Within ML-r²SCAN, ZrSc2O5 in Cmcm (remark: without LO-TO splitting) is found to have a top zone-centre optical mode of 739 1/cm. Within ML-r2SCAN with HSE06 band edges, the point defect Fe(Sn) in SnCaO3 in R3c (remark: further charges may be stable) is found to have a (-/0) level relative to the valence band maximum of 2.21 eV. an I4_1/amd BaCu2O2 (001)/P4/nmm LaOBr (001) stack was studied in ML-r2SCAN+rVV10 (remark: this method failed a lab check), where its W_sep equals 0.38 J/m2. InRb2CsCl4 in P2/m was studied in ML-r2SCAN+rVV10, where its conduction-band effective mass equals 0.72 m0.